Machine-learning estimates, not calculations

ML-r²SCAN+rVV10 gives a film of P4/mmm NbRu(101) on P-6m2 tantalum nitride (10-10) an ideal work of separation (W_sep) of 3.38 J/m².
ML-r²SCAN+rVV10 gives a film of I4/mmm tungsten disilicide (101) on Fm-3m indium monotelluride (110) an ideal work of separation (W_sep) of 1.51 J/m².
ML-r²SCAN+rVV10 predicts that anti-CdI2-type diniobium carbide (01−12) covered by molybdenum(110) (remark: this method has passed no lab check, and failed one on pairs that react) has a separation work of 3.99 J/m².
ML-r²SCAN+rVV10 gives I-43m Pd16S7(110) on Pmmn Ag3Sn(001) an ideal work of separation (W_sep) of 2.27 J/m².